ML-r²SCAN+rVV10 gives a bilayer of NiS (remark: this method failed a lab check) a work of separation of 0.454 J/m^2.